Estimates for ideal, clean interfaces

Mo2N(100)/Y2BiO2(103)
functional: ML-r2SCAN+rVV10
interfacial work of separation: 2 J/m²

NiSb(10-11)/In(101)
functional: ML-r2SCAN+rVV10
interfacial work of separation: 1.9 J/m²